Read every value below as a machine-learned estimate of what the stated method would give, not as a calculation or measurement. Some random noise has been added.

Modelling a complex of an interstitial ruthenium atom and substitutional chlorine in diamond-cubic Ge (Fd-3m) with surrogate hybrid DFT (HSE06), one finds that the binding energy of the complex (neutral pair from neutral constituents, energy cost of separating the pair) is about 2.02 eV.
Surrogate DFT (r2SCAN) segregation energy (dopant energy at the best interface site minus that inside the semiconductor) for a substitutional antimony atom at the interface between PtGe2 and Ge (111) (remark: an idealized interface): -1.33 eV.
What does surrogate hybrid DFT (HSE06) give for the interstitial detachment energy (cost of moving the added interstitial far from the cluster, all species neutral) of diamond-cubic germanium containing an extra sulfur atom between lattice sites attached to the TeV cluster? 2.8 eV.
For a film of Rh (001) on LaAlO3 (10-10) (rhombohedral perovskite structure) with 2.1e14 oxygen atoms per square centimetre at the interface (remark: this method failed a lab check: a work of adhesion's change between two substrates), the relaxed film-substrate work of separation expected from surrogate r2SCAN+rVV10 is 1.6 J m-2.
Turning to the vacancy-centred SnBe2V cluster in germanium (remark: all defects neutral), the surrogate hybrid DFT (HSE06) overall binding energy amounts to 2.3 eV.
The short answer is that the surrogate hybrid DFT (HSE06) binding energy (neutral defects, positive = bound) for the Cu$_{i}$-Cl$_{Si}$ associate in Si is 1.3 eV.
The short answer is that the surrogate DFT (r2SCAN) interfacial segregation energy (energy at the preferred interface site, taking the semiconductor interior as zero) for an interstitial iron atom at the interface between HfGe2 (C49) and Si (001) (remark: an idealized interface) is -2.08 eV.
The surrogate r2SCAN+rVV10 interfacial work of separation (both surfaces relaxed, impurity retained by the one that binds it more strongly) for the Sb (0001)/Ta2C (01-11) (anti-CdI2 structure) junction incorporating 4.9e14 atoms/cm² of nitrogen (remark: this method has passed no lab check, and failed one on pairs that react) is 0.65 J m-2.
